Neural-network predictions for known or invented materials (not simulated directly).

With ML-r²SCAN, we obtain for Zn3Au3Ga2 in Pmmm a figure of merit ρλ along the optimal transport axis of 8.6 ×10⁻¹⁶ Ω m².
Calculations on Nb3W4Mo in P4/mmm with ML-r²SCAN (remark: probably metallic, and in good metals electrons carry most of the heat) yield a glass limit of κ_lat of 0.92 W m-1 K-1.